{"compound": "SiSn₂Ge₁₂S₁₈", "space_group": "I4/mcm", "method": "ML-DFT (r2SCAN)", "high-frequency dielectric constant ε_∞ (r2SCAN)": 11.3}
{"compound": "La₂Sc₆Ti₆Si₃O₃₀", "space_group": "C2/m", "method": "ML-DFT (r2SCAN)", "high-frequency dielectric constant ε_∞": 4.59}
{"compound": "stannous bromide (SnBr₂)", "space_group": "Pnma", "method": "ML-r2SCAN and r2SCAN+rVV10", "high-frequency dielectric constant ε_∞": 5.40}
{"compound": "TaTl₂In₅S₈", "space_group": "Pc", "method": "ML-DFT (r2SCAN)", "high-frequency dielectric constant ε_∞ (r2SCAN)": 7.78}
{"compound": "Bi2BeTaVO9", "space_group": "Cm", "method": "ML-hybrid DFT (HSE06)", "high-frequency dielectric constant ε_∞": 4.92}
{"compound": "KNa3Ag12Ge4O16", "space_group": "I4/m", "method": "ML-DFT (r2SCAN)", "high-frequency dielectric constant ε_∞ (r2SCAN)": 4.86}
{"compound": "HfSn₃S₈", "space_group": "Ia3̄", "method": "ML-hybrid DFT (HSE06)", "high-frequency dielectric constant ε_∞": 7.02}
{"compound": "Mg₄MoO₇", "space_group": "F4̄3m", "method": "ML-DFT (r2SCAN)", "high-frequency dielectric constant ε_∞ (r2SCAN)": 3.29}
{"compound": "PbMg₃₉O₄₀", "space_group": "Fmmm", "method": "ML-hybrid DFT (HSE06)", "high-frequency dielectric constant ε_∞": 3.14}
{"compound": "RbKZnSn", "space_group": "P2₁/m", "method": "ML-DFT (r2SCAN)", "high-frequency dielectric constant ε_∞": 8.9}
{"compound": "Li2SiF6", "space_group": "P42/mnm", "method": "ML-hybrid DFT (HSE06)", "high-frequency dielectric constant ε_∞": 1.95}
{"compound": "Ba₆NbIn₇O₁₉", "space_group": "Pc", "method": "ML-DFT (r2SCAN)", "high-frequency dielectric constant ε_∞ (r2SCAN)": 4.31}
{"compound": "ScBe₃Al₂N₅", "space_group": "C2", "method": "ML-DFT (r2SCAN)", "high-frequency dielectric constant ε_∞ (r2SCAN)": 5.02}
{"compound": "LiScAs₂O₇", "space_group": "C2/m", "method": "ML-DFT (r2SCAN)", "high-frequency dielectric constant ε_∞": 3.13}
{"compound": "calcium sulphate (CaSO₄)", "space_group": "R3m", "method": "ML-DFT (r2SCAN)", "high-frequency dielectric constant ε_∞ (r2SCAN)": 2.34}
{"compound": "Si₁₅H₁₂C₅N₄O₈", "space_group": "P2", "method": "ML-hybrid DFT (HSE06)", "high-frequency dielectric constant ε_∞": 2.85}